amorphous As17Si6Se77 by ML-DFT-HSE06 (remark: a learned potential made the glass) -> predicted electronic gap not counting tail states 2.27 eV
amorphous Si–Ti–O (22.3 at.% Si, 11 at.% Ti and 66.7 at.% O) by ML-DFT-r2SCAN (remark: a learned potential made the glass) -> predicted E_g including tail states 3.46 eV
amorphous Si–Ta–Al–O–N (19.1 at.% Si, 10.6 at.% Ta, 4.4 at.% Al, 54.6 at.% O and 11.2 at.% N) by ML-DFT-HSE06 (remark: a learned potential made the glass) -> predicted E_g including tail states 3.78 eV
amorphous GeSeS (atomic ratio Ge:Se:S = 6:89:5) by ML-DFT-HSE06 (remark: a learned potential made the glass) -> predicted electronic gap not counting tail states 2.28 eV